Approximate values from a learned model.

crystal & symmetry & method & remark & result \\
\hline
Sn(100)/single-layer PtTe₂ & - & ML-r2SCAN+rVV10 & - & unrelaxed work of separation 0.53 J/m² \\
Ba2Sr2Ti7Pt7O32 & P-1 & ML-r2SCAN & without LO-TO splitting & highest zone-center phonon frequency 783 cm-1 \\